Every entry in this file is a machine-learned estimate of what the listed functional would return, not a calculated or measured result. Some random noise has been added.

For the overall cluster binding energy (all species neutral, positive when more stable than the fully separated parts) for a vacancy decorated with two C and one Se on adjacent substitutional sites in Ge, the ML-estimated HSE06 value is 2.66 eV.
When one Y atom in place of a host Ge atom immediately neighbouring substitutional Hf on the Si site in SiGe is treated with ML-estimated HSE06, the pair binding strength (energy by which the neutral pair lies below its separate neutral constituents) is 2.42 eV.
For substitutional Nb on the Ge site and Sn on the Ge sublattice on neighbouring sites in SiGe, the ML-estimated HSE06 association energy (energy released on pairing, with all species neutral) is 0.1 eV.
In the ML-estimated HSE06 description of an interstitial Co atom paired with the Al-on-Si substitution at nearest-neighbour distance in SiGe, ordered as zinc blende (the real alloy is random), the pair binding strength (energy by which the neutral pair lies below its separate neutral constituents) is 1.3 eV.
Entry for the defect in silicon made by adding Ag at an interstitial site to the N4V complex: ML-estimated HSE06 sequential binding energy (energy with which the preformed neutral cluster holds one further neutral interstitial) = about 1.8 eV.
Method: ML-estimated HSE06; property: binding energy (energy released when two neutral defects form a neutral pair); structure: the nearest-neighbour configuration of one Sr atom in place of a host Ge atom and the F-on-Ge substitution in SiGe (F-43m); value: 3.0 eV.
Here the total complex binding energy (summed formation energies of the neutral constituents minus that of the neutral cluster) for a single SBe3V defect in Si is given by ML-estimated HSE06 as 7.56 eV.
Next is an interstitial Sc atom held at a complex of one vacancy and one Sn on adjoining lattice sites in Si, where ML-estimated HSE06 puts the trapping energy (energy released when the neutral cluster binds one more neutral interstitial) at about 2.86 eV.
